Surrogate-model predictions

{"compound": "MoB(112) with a Cr(110) overlayer", "method": "ML-predicted r²SCAN+rVV10", "remark": "this method has passed no lab check, and failed one on pairs that react", "work of separation [J/m²]": 4.4}
{"compound": "Heusler Co2MnGe(110) on a cubic CoCr2O4(110) substrate", "method": "ML-predicted r²SCAN+rVV10", "remark": "this method failed a lab check: work of separation", "work of separation [J/m²]": 2.1}
{"compound": "I4/mmm TiH2(101) on P-31m Ta2N(0001)", "method": "ML-predicted r²SCAN+rVV10", "work of separation [J/m²]": 4.4}
{"compound": "cubic Nb3Sn(110) on a rhombohedral NdAlO3(11-20) substrate", "method": "ML-predicted r²SCAN+rVV10", "remark": "this method failed a lab check: work of separation", "work of separation [J/m²]": 2.4}
{"compound": "cubic BaF2(111) on a scheelite-type CaZnF4(001) substrate", "method": "ML-predicted r²SCAN+rVV10", "work of separation [J/m²]": 0.8}
{"compound": "MAX-phase Ti2AlN(0001) on a tetragonal Nb3B2(100) substrate", "method": "ML-predicted r²SCAN+rVV10", "work of separation [J/m²]": 4.9}
{"compound": "tetragonal zirconia-structured ZrO2(001) with a La(001) overlayer", "method": "ML-predicted r²SCAN+rVV10", "remark": "this method failed a lab check: a work of adhesion's change between two substrates", "work of separation [J/m²]": 1.6}
{"compound": "Fm-3m Rh(111) on P-62m TaN(10-10)", "method": "ML-predicted r²SCAN+rVV10", "work of separation [J/m²]": 4.5}
{"compound": "P6/mmm BaAg5(0001) on I4/mmm VNi3(112)", "method": "ML-predicted r²SCAN+rVV10", "work of separation [J/m²]": 2.7}
{"compound": "Fm-3m Co2MnSi(110) on F-43m SiGe(110)", "method": "ML-predicted r²SCAN+rVV10", "remark": "this method failed a lab check: work of separation", "work of separation [J/m²]": 3.3}
{"compound": "Cu3Au-type PaIr3(100) on an α-NdB3O6(10-1) substrate", "method": "ML-predicted r²SCAN+rVV10", "remark": "this method failed a lab check: work of separation", "work of separation [J/m²]": 1.5}
{"compound": "hexagonal InN(11-20) on a cubic PbTiO3(110) substrate", "method": "ML-predicted r²SCAN+rVV10", "work of separation [J/m²]": 1.4}
{"compound": "tetragonal FePt(100) on a fcc Ac(110) substrate", "method": "ML-predicted r²SCAN+rVV10", "work of separation [J/m²]": 3.2}
{"compound": "tetragonal Ta2B(001) on a cubic BaSnO3(110) substrate", "method": "ML-predicted r²SCAN+rVV10", "remark": "this method failed a lab check: work of separation", "work of separation [J/m²]": 3.7}
{"compound": "monoclinic PbTi3O7(001) on a rhombohedral YOF(0001) substrate", "method": "ML-predicted r²SCAN+rVV10", "work of separation [J/m²]": 1.2}
{"compound": "TiSi2(111) (Fddd) on an orthorhombic Sb2Se3(100) substrate", "method": "ML-predicted r²SCAN+rVV10", "remark": "this method failed a lab check: work of separation", "work of separation [J/m²]": 0.6}
{"compound": "TiSi2(111) (Fddd) on a B2 YAg(100) substrate", "method": "ML-predicted r²SCAN+rVV10", "work of separation [J/m²]": 3}
{"compound": "fcc Cu(111) on a tetragonal Fe2B(101) substrate", "method": "ML-predicted r²SCAN+rVV10", "work of separation [J/m²]": 3.1}
{"compound": "orthorhombic Nb2C(100) on an orthorhombic CoGe2(111) substrate", "method": "ML-predicted r²SCAN+rVV10", "work of separation [J/m²]": 3}